Predictions of a model fitted to DFT for known or invented materials.

Task: estimate the ML-r2SCAN result for RbTc(SO4)2 (space group R-3).
Answer: predicted Eg^dir 0.93 eV

Task: estimate the ML-r2SCAN+rVV10 result for C6H7BrO4 (space group P21).
Answer: predicted Eg^dir 4.24 eV

Q: What does ML-r2SCAN give for Sr6PaAlGe5O17 (space group I-4m2)?
A: The predicted Eg^dir is 2.09 eV.

Task: estimate the ML-r2SCAN result for MnAsO4 (space group P2_1/c).
Answer: predicted Eg^dir 1.21 eV

Q: What does ML-HSE06 give for Y2PbCrO6 (space group P-1)?
A: The predicted Eg^dir is 2.10 eV.

Task: estimate the ML-r2SCAN result for Na2AcTa3O12 (space group R-3m).
Answer: predicted Eg^dir 1.18 eV

Task: estimate the ML-HSE06 result for KSr(NH2)2F (space group C2/c).
Answer: predicted Eg^dir 4.17 eV

Q: What does ML-HSE06 give for CdTiO3 (space group C2/c)?
A: The predicted Eg^dir is 4.62 eV.

Task: estimate the ML-r2SCAN+rVV10 result for K5HF4 (space group I4/m).
Answer: predicted Eg^dir 5.01 eV

Task: estimate the ML-GW (G₀W₀@r2SCAN) result for Ir2SiS3 (space group Cc).
Answer: predicted Eg^dir 1.68 eV

Task: estimate the ML-HSE06 result for CdZnS2 (space group R3m).
Answer: predicted Eg^dir 2.46 eV

Task: estimate the ML-HSE06 result for Ca6TeS5 (space group Pm).
Answer: predicted Eg^dir 2.77 eV

Q: What does ML-GW (G₀W₀@r2SCAN) give for YBi2O4I (space group P4/mmm)?
A: The predicted Eg^dir is 3.08 eV.

Task: estimate the ML-GW (G₀W₀@HSE06) result for CdIn4Sb4S (space group R3m).
Answer: predicted Eg^dir 0.41 eV

Q: What does ML-HSE06 give for ErTm3AlSiO9 (space group P21/c) (remark: 4f levels left out)?
A: The predicted Eg^dir is 2.89 eV.

Task: estimate the ML-HSE06 result for Sr3MgSi2O8 (space group P-3m1).
Answer: predicted Eg^dir 6.76 eV

Q: What does ML-r2SCAN give for Ti3Pt4Sb4 (space group I-42m)?
A: The predicted Eg^dir is 1.26 eV.

Q: What does ML-r2SCAN give for RbInH4 (space group I4_1/a)?
A: The predicted Eg^dir is 4.87 eV.

Task: estimate the ML-HSE06 result for CuMgGeVO6 (space group P-1).
Answer: predicted Eg^dir 2.26 eV

Task: estimate the ML-HSE06 result for NaSn4O3N2H4Br (space group C2/c).
Answer: predicted Eg^dir 2.60 eV

Task: estimate the ML-HSE06 result for Zn2OSe (space group I-42d).
Answer: predicted Eg^dir 1.79 eV

Q: What does ML-r2SCAN give for Rb3ScI6 (space group P31m)?
A: The predicted Eg^dir is 2.75 eV.

Q: What does ML-HSE06 give for K6AgBr5 (space group C2/m)?
A: The predicted Eg^dir is 3.76 eV.

Q: What does ML-HSE06 give for Y2MnTiO6 (space group P2_1/c)?
A: The predicted Eg^dir is 3.08 eV.

Q: What does ML-r2SCANh give for GeV2S5 (space group I-4c2)?
A: The predicted Eg^dir is 1.32 eV.

Task: estimate the ML-r2SCAN result for Sr5(BO3)3I (space group C222_1).
Answer: predicted Eg^dir 4.68 eV

Task: estimate the ML-r2SCAN+rVV10 result for CaTi2Tl2O6 (space group Pmn21).
Answer: predicted Eg^dir 2.64 eV

Task: estimate the ML-r2SCAN+rVV10 result for Cs2TcICl5 (space group I4mm).
Answer: predicted Eg^dir 1.70 eV

Task: estimate the ML-HSE06 result for LiTcGeO6 (space group P-31c).
Answer: predicted Eg^dir 2.41 eV

Q: What does ML-r2SCAN give for Li2HgPdI2F14 (space group Pc)?
A: The predicted Eg^dir is 2.21 eV.

Task: estimate the ML-HSE06 result for CuSiO3 (space group R-3).
Answer: predicted Eg^dir 4.34 eV

Q: What does ML-r2SCAN give for LaPaO4 (space group Pbcm)?
A: The predicted Eg^dir is 3.31 eV.